{"formula": "YSnSb2Ru4", "sg": "P4mm", "xc": "ML-r2SCAN meta-GGA", "plasma frequency ωp [eV]": 3.36}
{"formula": "CuCrLa", "sg": "Amm2", "xc": "ML-r2SCAN meta-GGA", "plasma frequency ωp [eV]": 1.99}
{"formula": "AuSn4TlNbMnS12", "sg": "Fmmm", "xc": "ML-r2SCAN+rVV10", "plasma frequency ωp [eV]": 1.40}
{"formula": "Bi4BaS6", "sg": "Cmcm", "xc": "ML-r2SCAN meta-GGA", "plasma frequency ωp [eV]": 2.65}